Estimates for ideal, clean interfaces

formula & method & remark & result \\
\hline
film of CrB (010) on TiRe (100) & estimated r2SCAN+rVV10 & - & work of interfacial separation 5.7 J m⁻² \\
Mo (110) bonded to WO$_3$ (001) (monoclinic tungsten trioxide structure) & estimated r2SCAN+rVV10 & this method failed a lab check: a work of adhesion's change between two substrates & work of separation (WoS) 2 J m⁻² \\
P21/m Nb2Se3(10-1) on P21/m TaSe3(10-2) & estimated r2SCAN+rVV10 & - & work of interfacial separation 0.4 J m⁻² \\
film of LiGa (100) on Bi$_3$Se$_4$ (0001) & estimated r2SCAN+rVV10 & - & work of interfacial separation 1.2 J m⁻² \\
film of NbB (010) on ScAl$_3$ (110) & estimated r2SCAN+rVV10 & - & work of interfacial separation 3.6 J m⁻² \\
film of Ti$_3$Al (0001) on NdBO$_3$ (011) & estimated r2SCAN+rVV10 & this method failed a lab check: work of separation & work of interfacial separation 1.8 J m⁻² \\
film of Pd$_{16}$S$_7$ (110) on Ag$_2$F (01$\bar{1}$1) & estimated r2SCAN+rVV10 & - & work of interfacial separation 1.8 J m⁻² \\
Pm-3m Ni3Si(111) on Fm-3m Au(111) & estimated r2SCAN+rVV10 & - & work of interfacial separation 3 J m⁻² \\
film of hexagonal NbN (10$\bar{1}$2) on InSb (100) & estimated r2SCAN+rVV10 & this method failed a lab check: work of separation & work of interfacial separation 2.4 J m⁻² \\
film of NaF (100) on In$_2$Ge$_2$O$_7$ (010) & estimated r2SCAN+rVV10 & - & work of interfacial separation 0.8 J m⁻² \\
film of MoB$_2$ (01$\bar{1}$2) on LaPt$_2$ (110) & estimated r2SCAN+rVV10 & - & work of interfacial separation 3.1 J m⁻² \\
Im-3m Mo(110) on R-3m Sb2Te2Se(0001) & estimated r2SCAN+rVV10 & this method failed a lab check: work of separation & work of interfacial separation 1.7 J m⁻² \\
film of ScGe$_2$ (010) on Sr$_3$Sn$_2$O$_7$ (100) & estimated r2SCAN+rVV10 & this method failed a lab check: work of separation & work of interfacial separation 1 J m⁻² \\
film of MoP (10$\bar{1}$1) on PtTe$_2$ (0001) & estimated r2SCAN+rVV10 & - & work of interfacial separation 1.5 J m⁻² \\
film of NaI (100) on ZnIn$_2$Te$_4$ (100) & estimated r2SCAN+rVV10 & - & work of interfacial separation 0.1 J m⁻² \\
film of Ni (111) on Nb$_3$B$_2$ (110) & estimated r2SCAN+rVV10 & - & work of interfacial separation 4.7 J m⁻² \\
film of Ir$_2$P (100) on Na$_2$S$_5$ (011) & estimated r2SCAN+rVV10 & this method failed a lab check: work of separation & work of interfacial separation 1.9 J m⁻² \\
film of MnGa (001) on ε-GaSe (0001) & estimated r2SCAN+rVV10 & this method failed a lab check: work of separation & work of interfacial separation 1 J m⁻² \\
Pm-3m LaAlO3(110) on Pnma GaO2H(100) & estimated r2SCAN+rVV10 & - & work of interfacial separation 1.3 J m⁻² \\
film of W$_2$B (101) on TiGa$_3$ (112) & estimated r2SCAN+rVV10 & - & work of interfacial separation 3.9 J m⁻² \\
film of NbPd$_3$ (001) on Sr (0001) & estimated r2SCAN+rVV10 & - & work of interfacial separation 2.4 J m⁻² \\
Pbcn Mo2C(101) on Pnma MoGe2(001) & estimated r2SCAN+rVV10 & - & work of interfacial separation 4.3 J m⁻² \\
film of SnNb$_2$O$_6$ (001) on SrMg$_2$Bi$_2$ (10$\bar{1}$1) & estimated r2SCAN+rVV10 & - & work of interfacial separation 1.2 J m⁻² \\
film of Cu (110) on TaAs (103) & estimated r2SCAN+rVV10 & - & work of interfacial separation 2.4 J m⁻² \\